Surrogate-model predictions

Compound, Functional, Remark, Ideal work of separation [J/m^2]
spinel ZnRh2O4(100) with a tetragonal Ba2PbO4(001) overlayer, ML-predicted r²SCAN+rVV10, -, 1.83
tetragonal MgF2(110) with a L21 Co2MnAl(100) overlayer, ML-predicted r²SCAN+rVV10, this method failed a lab check: work of separation, 0.86